All values below are estimates from a machine-learned model of what the named method would give, not calculations or measurements. Some random noise has been added.

What does surrogate r²SCAN give for the interface segregation energy of substitutional Al on the Si site at the plane of contact between Yb and SiGe(110) (remark: an idealized interface)? about -1.10 eV.
With exchange and correlation described by surrogate r²SCAN, the segregation energy per dopant atom for one Al atom in an interstitial position at the PtSn2/Si(100) interface (remark: an idealized interface) is -3.2 eV.
Question: For Mg substituting for Si at an interface site in the PtAl2 (relaxed from COD 9009032)/Si(110) stack (remark: an idealized interface), what is the segregation energy in surrogate r²SCAN? Answer: -3.1 eV.
The surrogate r²SCAN value of the interfacial segregation energy (energy at the preferred interface site, taking the semiconductor interior as zero) for the Ni_i defect at the plane of contact between amorphous Y0.6B0.4O1.5 and Si(100) (remark: an idealized interface; a learned potential made the glass) is 0.0 eV.
The surrogate r²SCAN data give the bulk-to-interface transfer energy (dopant energy at the best interface site minus that in the semiconductor) for interstitial Ta at the ZrGe (FeB type)/Ge(110) interface (remark: an idealized interface) as -3.3 eV.
Our surrogate r²SCAN estimate of the segregation energy (negative when the best interface site is more stable than a site inside the semiconductor) for the Zr2Si/Ge(100) interface with Sn at a site normally held by Ge (remark: an idealized interface) is 0.0 eV.
For a single Fe interstitial at the SiGe(110) face beneath a layer of Sc3Si5 (remark: an idealized interface), the surrogate r²SCAN dopant segregation energy (best interface site relative to the semiconductor interior, negative if the interface is preferred) is about -3.3 eV.
Evaluating the best-site segregation energy (interface minus semiconductor interior) for one Ta atom in an interstitial position at the junction of Mn5Ge3 and SiGe(110) (remark: an idealized interface) with surrogate r²SCAN gives -2.4 eV.
The value we adopt for the surrogate r²SCAN best-site segregation energy (interface minus semiconductor interior) of one Ru atom in an interstitial position at an interface site in the ErZn12/SiGe(110) stack (remark: an idealized interface) is -2.06 eV.
The predicted interface segregation energy (lowest-energy interface site minus semiconductor bulk site) for Ru at an interstitial site at the interface of NbB (relaxed from COD 1511254) on Si(111) (remark: an idealized interface), using surrogate r²SCAN, is about -2.3 eV.
If surrogate r²SCAN is used for a single Al interstitial at the interface of amorphous Zr0.9Al0.1O1.95 on Si(100) (remark: an idealized interface; a learned potential made the glass), the resulting segregation energy per dopant atom is about -1.6 eV.
The surrogate r²SCAN result for the interface segregation energy (referenced to the dopant inside the semiconductor, negative if the best interface site attracts it) of a single Nb interstitial at the interface that Ge(100) forms with Er3Si5 (remark: an idealized interface) is about -2.1 eV.
For a system consisting of a single N interstitial located at the Ge(110)/Y3Si5 boundary (remark: an idealized interface), the surrogate r²SCAN minimum segregation energy (interface minus semiconductor interior, at the most favourable site) is -3.76 eV.
Surrogate r²SCAN puts the best-site segregation energy for interstitial Au at the buried interface of ZrSi (FeB type)-covered Si(110) (remark: an idealized interface) at -2.3 eV.
Our surrogate r²SCAN estimate of the dopant segregation energy for a substitutional Sb atom at the boundary between Si(110) and a film of Cu (remark: an idealized interface) is about -0.6 eV.
